crystal; method; remark; change in threshold voltage [V]
SiO2/HfO2 (amorphous, oxide dipole layer with B/Ca = 50/50); ML-DFT (r2SCAN); "a learned potential made the glass; this method failed a lab check; the HfO2 is largely crystalline"; -0.605